Surrogate-model predictions

crystal  functional  remark  ideal work of separation [J m⁻²]
Rh(111) deposited on WN(0001)  ML-predicted r2SCAN+rVV10  -  6.3
P63/mmc CuS(0001) on P-3m1 CaMg2As2(0001)  ML-predicted r2SCAN+rVV10  this method failed a lab check: work of separation  1
PrPt₂(110) deposited on Cs₂O(101̄4)  ML-predicted r2SCAN+rVV10  this method failed a lab check: work of separation  1.4
HfRu(100) deposited on Bi₂O₂Se(112)  ML-predicted r2SCAN+rVV10  this method failed a lab check: work of separation  3.7